Approximate values from a learned model for real and hypothetical materials (not calculations):

ML-r2SCAN+rVV10 predicts that tetragonal ZnSrCa$_{2}$Sb$_{2}$O (space group No. 107) (300 K) has a lattice thermal diffusivity of 1.92 mm²/s.

ML-r2SCAN predicts that rhombohedral EuHfCr$_{3}$As$_{5}$ (space group No. 160) has a lead of parallel spins over the best other order of -29 meV per magnetic atom.

ML-HSEsol gives Ra3Na3As2P (space group P-1) a predicted band gap with spin-orbit coupling of 1.25 eV.

ML-r2SCAN predicts that triclinic Lu$_{2}$V$_{2}$W$_{2}$O$_{13}$ (space group No. 2) (300 K) has a lattice thermal conductivity of 4.3 W/(m K).